# Predictions of a model fitted to DFT

1. SrAuGa2Ge in Imm2: ML-r2SCAN meta-GGA imaginary part of the interband dielectric function at 1.25 eV 24
2. In2RuY3 in No. 65: ML-r2SCAN meta-GGA imaginary part of the interband dielectric function at 1.25 eV 26
3. La4LiPd3 in Pmm2: ML-r2SCAN meta-GGA imaginary part of the interband dielectric function at 1.25 eV 23
4. Hf2N2Cl in P-3m1: ML-r2SCAN meta-GGA imaginary part of the interband dielectric function at 1.25 eV 4.1